Estimates, from a fitted model

For each compound: ML-estimated band gap [electron-volts]; ML-estimated indentation hardness [GPa]; ML-estimated static dielectric constant; ML-estimated volume per atom [Å³]
Ag2Te0.95S0.05 is 0.20 0.336 20.6 23
SrHfGa2P6O21 is 6.24 7.1 6.9 13.2
FeCu0.25Ni0.75O2 is 1.65 6.4 14.3 10.3
Cs2Hg0.92Mg0.08Se2 is 2.68 0.70 8.2 39
BaNiSb2O7 is 2.68 6.4 13.6 13.1
Rb12Al2Ni3Cl24 is 3.43 1.02 5.5 29
Sr2Ca6NiSe6S12 is 1.63 2.71 11.5 23
CeAgTe2AsS2 is 1.09 1.44 19.4 26
Mn0.09Zn0.91SnN2 is 1.54 9.2 12.3 13.5
BiO0.4Se0.6I is 1.14 0.99 45.6 29
MgBr1.96Cl0.04 is 6.27 0.67 6.8 27
Mn0.16Zn0.84SiN2 is 3.92 16.0 9.9 10.8
TmGa3S6 is 2.85 3.83 12.2 22
CrOI is 1.71 4.61 8.6 20
CuGa0.84In0.16Se2 [I-42d] is 1.54 3.14 10.7 22
Cr2S3O9 is 2.90 5.4 6.5 13.4
Al1.87Ga1.13Si0.001N3 is 4.80 17.0 9.4 10.8
Cs3Bi1.92Sb0.08Br9 is 2.58 0.54 12.0 39
Ag2Al2TeS3 is 2.88 2.26 8.2 23
BaZnP0.9As0.1F [P4/nmm] is 1.61 3.90 15.2 21
Tb2Si2Se7 is 1.94 2.56 11.7 26
Fe0.19Cu0.81Al2O4 is 2.65 14.2 10.1 9.5
Cu0.71Zn0.29O is 1.41 4.45 11.8 10.5
BaCdGeS4 is 3.31 2.21 9.9 26